Values estimated by a neural network for known or invented materials (not first-principles results)

We ran ML-r2SCAN+rVV10 on a (111)-oriented orthorhombic Rb₃AsSe₄ surface (space group Pnma, no. 62) and found that its ionization potential is 4.26 eV.
We ran ML-DFT (r2SCAN) on a (100)-oriented orthorhombic PtZnGe surface (space group Pnma, no. 62) and found that its surface energy is 0.87 J/m2.